# Output of a DFT surrogate for known or invented materials (not simulated directly)

| formula | symmetry | functional | E$_f$ [eV/atom] |
|---|---|---|---|
| Rb2 Se2 Zn1 | #132 | ML-r2SCAN+rVV10 | -1.2 |
| Ni4 Si3 Y2 Zn1 | #115 | ML-DFT-r2SCAN | -0.8 |
| Am4 O14 Sn1 Zr3 | #2 | ML-DFT-r2SCAN | -3.3 |
| Mg8 Ni16 Pb3 Si9 | #160 | ML-DFT-r2SCAN | -0.4 |
| C$_6$H$_5$HgN$_5$S$_2$ | #15 | ML-r2SCAN+rVV10 | 0.1 |
| Rh2 Sm2 Y3 | #12 | ML-DFT-r2SCAN | -0.6 |
| SnTePaO6 | P21/c | ML-DFT-r2SCAN | -2.2 |
| Gd1 Nb1 O28 V8 Zr2 | #2 | ML-DFT-r2SCAN | -2.8 |